We used a machine-learned model to estimate what the named method would give for every value below; these are not calculations or measurements. Some random noise has been added.

When the cadmium/silicon(111) heterointerface hosting one O atom in an interstitial position (remark: an idealized interface) is treated with estimated DFT-r2SCAN, the minimum segregation energy (interface minus semiconductor interior, at the most favourable site) is -0.11 eV.
For the interfacial dopant segregation energy for an extra Fe atom between lattice sites at the Ti5Ge3 (Mn5Si3 type)/SiGe(110) interface (remark: an idealized interface), the estimated DFT-r2SCAN value is -2.47 eV.
For Se at a site normally held by Si at the boundary between silicon(100) and a film of zirconium monogermanide (FeB type) (remark: an idealized interface), the interfacial segregation energy at the estimated DFT-r2SCAN level of theory is about -3.08 eV.
The estimated DFT-r2SCAN number for the segregation energy per atom (most stable interface position minus a position inside the semiconductor) of an interface between palladium monosilicide (MnP type) and silicon(110) containing the W_i defect (remark: an idealized interface) is -1.6 eV.
The value we adopt for the estimated DFT-r2SCAN segregation energy per dopant atom of S at an interstitial site at the plane of contact between amorphous PrYO3 and germanium(100) (remark: an idealized interface; a learned potential made the glass) is about -3.0 eV.
Checked the estimated DFT-r2SCAN minimum segregation energy (interface minus semiconductor interior, at the most favourable site) for the Te_Si substitutional defect at the plane of contact between TaNi2 and silicon(111) (remark: an idealized interface) and got -1.7 eV.
If you need the dopant segregation energy (best interface site relative to the semiconductor interior, negative if the interface is preferred) for CaGe (CrB type) on germanium(110) with an extra S atom between lattice sites at the interface (remark: an idealized interface), estimated DFT-r2SCAN gives about -2.9 eV.
Q: What is the estimated DFT-r2SCAN segregation energy (minimum dopant energy over interface sites minus its energy within the semiconductor) for the As-on-Ge substitution at the interface of germanium(100) with an overlayer of silver (fcc) (remark: an idealized interface)? A: -1.2 eV.
Method: estimated DFT-r2SCAN; property: interface segregation energy (referenced to the dopant inside the semiconductor, negative if the best interface site attracts it); structure: P on a host lattice site located at the silicon(100)/gadolinium boundary (remark: an idealized interface); value: -1.8 eV.
Entry for Zn occupying one Si site at an interface site in the titanium nitride (rock salt)/silicon(111) stack (remark: an idealized interface): estimated DFT-r2SCAN segregation energy (final minus initial energy as the dopant leaves the semiconductor interior for the best interface site) = about -1.75 eV.
We report the estimated DFT-r2SCAN segregation energy (dopant energy at the best interface site minus that inside the semiconductor) for Cl at an interstitial site at the interface between YIr and silicon(100) (remark: an idealized interface) as about -3.4 eV.
In this work, the segregation energy (final minus initial energy as the dopant leaves the semiconductor interior for the best interface site) for an interstitial N atom at the interface of vanadium (bcc) on silicon(110) (remark: an idealized interface) at the estimated DFT-r2SCAN level is about -2.1 eV.
Result for interstitial O at the interface of Zr5Ge3 on silicon(100) (remark: an idealized interface), estimated DFT-r2SCAN level, dopant segregation energy (positive if the dopant prefers the semiconductor interior to every interface site): -0.7 eV.
Property: dopant segregation energy; system: Bi on a host lattice site placed at the NbCr2-on-silicon(111) interface (remark: an idealized interface); estimated DFT-r2SCAN value: -0.8 eV.
The predicted interface segregation energy (referenced to the dopant inside the semiconductor, negative if the best interface site attracts it) for one Mn atom in an interstitial position at the silicon(110) face beneath a layer of antimony (remark: an idealized interface), using estimated DFT-r2SCAN, is 0.2 eV.
The estimated DFT-r2SCAN interface segregation energy (lowest-energy interface site minus semiconductor bulk site) for the gadolinium/silicon(100) interface with the Nb_i defect (remark: an idealized interface) is about -1.9 eV.
The segregation energy per dopant atom that estimated DFT-r2SCAN assigns to one Na atom in an interstitial position located at the silicon(100)/Ni3Ge boundary (remark: an idealized interface) is -2.4 eV.
What does estimated DFT-r2SCAN give for the interface segregation energy of an extra C atom between lattice sites at the interface that silicon(111) forms with platinum (fcc) (remark: an idealized interface)? about -3.59 eV.
